Surrogate-model predictions

Compound	Functional	Remark	Interfacial work of separation [J/m2]
monoclinic Pt₅Se₄(001)/cubic Ge(110) interface	surrogate r2SCAN+rVV10	this method failed a lab check: work of separation	1.23
orthorhombic CuSbS₂(001)/tetragonal Zr₃GeO₈(101) interface	surrogate r2SCAN+rVV10	-	0.98
interface between Pt(001) and Ni₂Si(100)	surrogate r2SCAN+rVV10	this method has passed no lab check, and failed one on pairs that react	4.13
α-Ti₃AlC₂(0001)/bcc Li(111) interface	surrogate r2SCAN+rVV10	-	1.85
tetragonal Pb₂ZrTiO₆(110) [perovskite (100)]/tetragonal Cu₂CdGeSe₄(001) interface	surrogate r2SCAN+rVV10	-	0.82
P63/mmc Mg(10-10) on P6/mmm YCu5(10-10)	surrogate r2SCAN+rVV10	-	2.06
hexagonal Ta₄AlC₃(0001)/orthorhombic Ir₂Si(100) interface	surrogate r2SCAN+rVV10	-	5.59
cubic YbHg(100)/hexagonal Ru(0001) interface	surrogate r2SCAN+rVV10	-	3.01
tetragonal TiAlN₂(110) [rock salt (100)]/hexagonal Ru(101̄1) interface	surrogate r2SCAN+rVV10	-	3.17
orthorhombic Nb₂C(100)/B2 TiRe(111) interface	surrogate r2SCAN+rVV10	-	5.13
Fm-3m SrO(100) on I4mm Pb2ZrTiO6(110) [perovskite (100)]	surrogate r2SCAN+rVV10	-	1.14
orthorhombic HfSi₂(001)/rhombohedral Sb(0001) interface	surrogate r2SCAN+rVV10	-	0.77
interface between Pb(111) and Mo-terminated Mo₃Si(110)	surrogate r2SCAN+rVV10	this method has passed no lab check, and failed one on pairs that react	2.52
Pm-3m PaIr3(100) on Pm-3n V3Ge(110)	surrogate r2SCAN+rVV10	-	6.1
cubic Laves phase ScNi₂(111)/L10 NbIr(110) interface	surrogate r2SCAN+rVV10	-	4.65
tetragonal Pr₂O₂Te(101)/scheelite-type HfGeO₄(112) interface	surrogate r2SCAN+rVV10	-	1.18